Output of a DFT surrogate for materials that may not exist (not simulated directly)

Within ML-HSE06, Bi4O7 [P-1] is found to have a static relative permittivity of 35.8.